Machine-learning estimates, not calculations

When the complex formed by aluminum incorporated on the hafnium sublattice and vanadium at an interstitial site in monoclinic HfO2 is calculated with surrogate DFT-HSE06, the binding energy (Al_Hf^{1-} + vanadium_i^{2+} ⇌ (Al_Hf-vanadium_i)^{1+}, positive if bound) is 1.43 eV.